Estimated by a model fitted to DFT

At the estimated HSE06 level, Zr on Sr's site next to interstitial O in tetragonal SrTiO3 shows a defect-pair binding energy for Zr_Sr(+2) + O_i(0) → Zr_Sr–O_i(+2) of 0.28 eV. According to ML-predicted r2SCAN, Ta on the C site paired with a C vacancy in TiC (rock-salt) has an energy barrier for diffusion (excluding formation) of 4.9 eV. At the ML-HSE06 level, the 1NN complex of an interstitial F atom with Be on the Ga sublattice in β-Ga2O3 shows a pair binding energy (Be_Ga(-1) + F_i(-1) → Be_Ga–F_i(-2)) of -0.2 eV. According to ML-estimated r2SCAN, diffusing Sr interstitials [+2] in C (diamond-cubic) has a migration barrier of 3.1 eV. According to ML-HSE06, Ge on Hf's site next to In on Si's site in hafnon (HfSiO4) has a fixed-charge binding energy for Ge_Hf(0) + In_Si(-1) → Ge_Hf–In_Si(-1) of 0.57 eV. At the ML-estimated HSE06 level, a nearest-neighbor pair of a N interstitial and Fe in place of one Zr atom in monoclinic ZrO2 [P21/c] shows an energy gain upon Fe_Zr(0) + N_i(+2) → Fe_Zr–N_i(+2) of 1.12 eV. At the ML-estimated r2SCAN level, substitutional Se on the P sublattice diffusing with a P vacancy with charge -2 in InP (zinc-blende) shows a long-range migration barrier of 2.42 eV. According to surrogate HSE06, the As_O substitutional defect and the O vacancy on neighbouring sites in α-Al2O3 [R-3c] has a binding energy when E_F lies at the valence band's top of -1.99 eV. At the ML-HSE06 level, a single Zr atom replacing In paired with the Ca-on-In substitution at nearest-neighbour distance in bixbyite In2O3 [Ia-3] shows a binding energy (Fermi level at the conduction band's bottom) of 0.54 eV. According to ML-estimated HSE06, a complex of a cobalt atom at an interstitial site and an extra, interstitial nitrogen atom in monoclinic HfO2 [P21/c] has a binding energy of the pair in charge state +1 of 1.23 eV. At the ML-estimated HSE06 level, Nb on the Al site paired with Se at an O site in rhombohedral LaAlO3 shows a binding energy (positive if they attract) (Nb_Al(+2) + Se_O(0) → Nb_Al–Se_O(+2)) of 0.25 eV. At the ML-estimated HSE06 level, a single Sc atom replacing Si immediately neighbouring an extra H atom between lattice sites in 4H-SiC shows a binding energy (positive if they attract) (between neutral defects) of 3.55 eV. At the ML-predicted HSE06 level, migration of interstitial F in WSe2 [P63/mmc] (bulk 2H, charge +1) shows a migration enthalpy of 1.63 eV. At the estimated HSE06 level, a nearest-neighbor pair of substitutional Si on the Ga sublattice and substitutional B on the Zn sublattice in InGaZnO4 [P2/m] (an ordered alloy) shows a complex binding energy, B_Zn(+1) + Si_Ga(+1) → B_Zn–Si_Ga(+2) of -0.1 eV. According to ML-HSE06, an arsenic atom occupying a boron site paired with nitrogen on the boron site in bulk hexagonal BN has a pair binding energy at total charge 0 of 0.9 eV. According to estimated HSE06, S on Se's site next to a vacancy of Se in zinc-blende ZnSe [F-43m] has a fixed-charge binding energy (q = +2) of 0.05 eV. At the surrogate HSE06 level, a complex of a P_Ti substitution and Sc at a Ti site in anatase TiO2 shows a binding energy (positive if they attract) (between neutral defects) of 3.08 eV. According to ML-estimated HSE06, a complex of magnesium substituting for aluminum and substitutional manganese on the aluminum sublattice in wurtzite AlN [P63mc] (remark: shallow levels aren't counted) has an energy of the -1/-2 transition above the valence band top of 3.02 eV. At the ML-HSE06 level, P at a Si site beside K at a Ge site in SiGe, ordered as zinc blende (the real alloy is random) (remark: shallow levels aren't counted) shows a transition level for +1/0 relative to the VBM of 0.15 eV. At the ML-estimated HSE06 level, a complex of Li in place of one Ge atom and a V_O vacancy in rutile GeO2 shows a pair binding energy (Li_Ge(-1) + v_O(+2) → Li_Ge–v_O(+1)) of 2.09 eV. According to surrogate HSE06, a complex of the P-on-In substitution and Na at a site normally held by Ga at nearest-neighbour separation in In0.5Ga0.5As, with In and Ga in alternate (001) planes (the real alloy is mostly random) has a binding energy (positive if they attract) (Na_Ga(-2) + P_In(+2) → Na_Ga–P_In(0)) of 1.38 eV. At the estimated r2SCAN level, vacancy-assisted N on Ni sites (with V_Ni) in NiSi2 (fluorite-type) shows a rate-limiting migration barrier of 2.97 eV. At the ML-estimated HSE06 level, interstitial germanium beside an extra, interstitial carbon atom in Ge-I shows a fixed-charge binding energy (q = 0) of 2.13 eV. At the ML-HSE06 level, the La_Ga-Re_Ga pair in wurtzite GaN shows a binding energy (positive if they attract) (between neutral defects) of 0.32 eV.